Source of all values: a machine-learned model estimating the named method's output, not calculations or measurements. Some random noise has been added.

Going by ML-HSE06, the trapping energy (energy released when the neutral cluster binds one more neutral interstitial) for Ni at an interstitial site attached to a vacancy whose nearest neighbours include three Zn in diamond cubic Si (Fd-3m) should be about 1.7 eV.
The value we adopt for the ML-r2SCAN interface segregation energy (lowest-energy interface site minus semiconductor bulk site) of the TiAl/Si(001) interface with interstitial H (remark: an idealized interface) is about -0.9 eV.
With ML-r2SCAN, the bulk-to-interface segregation energy for Co on Ge(110) with the B-on-Ge substitution at the interface (remark: an idealized interface) is -0.93 eV.
The ML-HSE06 number for the binding energy (neutral pair relative to its separate neutral parts, positive if bound) of the nearest-neighbour pair of the Cd_W substitutional defect and substitutional Ti on the W site in WSe$_2$ monolayer is 0.8 eV.
Entry for the (O_Si–H_i) defect complex in zinc blende SiGe (alloy in an ordered configuration): ML-HSE06 complex binding energy (energy cost of separating the pair) for neutral pair from neutral constituents = 2.1 eV.
Applied to interstitial Ru at the interface of Si(110) with an overlayer of Zn (remark: an idealized interface), ML-r2SCAN gives the segregation energy (best interface site versus semiconductor bulk, negative values favour pile-up) as -1.66 eV.
With ML-r2SCAN, the segregation energy (energy change on moving the dopant from inside the semiconductor to its most stable interface site) for the Sr$_5$Si$_3$/SiGe(001) heterointerface hosting an extra Na atom between lattice sites (remark: an idealized interface) is about -0.69 eV.
